Estimated by a model fitted to DFT

body-centered tetragonal In(001)/cubic ZnGa2O4(110) was studied in surrogate r²SCAN+rVV10 (remark: this method failed a lab check: work of separation), where its W_sep equals 1.06 J/m².
Within surrogate r²SCAN+rVV10, CsCl-type YbIn(100)/cubic SrHg(100) is found to have a W_sep of 1.73 J/m².
Fd-3m YNi2(111) on Cmc21 Si2N2O(010) was studied in surrogate r²SCAN+rVV10 (remark: this method failed a lab check: work of separation), where its W_sep equals 3.51 J/m².
R-3m NaInS2(10-14) on Fm-3m BaO(100) was studied in surrogate r²SCAN+rVV10, where its W_sep equals 0.86 J/m².
cubic TiNiSn(110)/trigonal CuScS2(11-20) was studied in surrogate r²SCAN+rVV10, where its W_sep equals 1.69 J/m².
cubic CdSe(111)A/hexagonal LaSeF(0001) was studied in surrogate r²SCAN+rVV10, where its W_sep equals 1.01 J/m².
Within surrogate r²SCAN+rVV10, tetragonal Ni3P(110)/CsCl-type PrHg(110) is found to have a W_sep of 2.48 J/m².
hexagonal Be(0001)/cubic ZrN(100) was studied in surrogate r²SCAN+rVV10, where its W_sep equals 2.19 J/m².
hexagonal V2AlC(0001)/orthorhombic PtSi(100) was studied in surrogate r²SCAN+rVV10, where its W_sep equals 4.39 J/m².
Cmcm Zr3AlN(010) on Cmcm FeAl6(100) was studied in surrogate r²SCAN+rVV10, where its W_sep equals 3.49 J/m².
fcc Pd(111)/hexagonal Na3As(0001) was studied in surrogate r²SCAN+rVV10 (remark: this method failed a lab check: work of separation), where its W_sep equals 1.37 J/m².
fcc Cu(100)/orthorhombic SiSe2(110) was studied in surrogate r²SCAN+rVV10 (remark: this method failed a lab check: work of separation), where its W_sep equals 0.59 J/m².
orthorhombic YSi(001)/hexagonal LiPd(10-10) was studied in surrogate r²SCAN+rVV10, where its W_sep equals 3.01 J/m².
α-Ga(100)/hexagonal CdSe(0001)A was studied in surrogate r²SCAN+rVV10 (remark: this method failed a lab check: work of separation), where its W_sep equals 0.81 J/m².
hexagonal Nb4AlC3(0001)/trigonal PtSe2(0001) was studied in surrogate r²SCAN+rVV10, where its W_sep equals 2.28 J/m².
monoclinic Sr2Ru3O10(100)/tetragonal Bi2O2Se(112) was studied in surrogate r²SCAN+rVV10 (remark: this method failed a lab check: work of separation), where its W_sep equals 1.16 J/m².